crystal; space group; method; electron effective mass m* [mₑ]
CuGa3YO8; #174; ML-r2SCAN meta-GGA; 6.5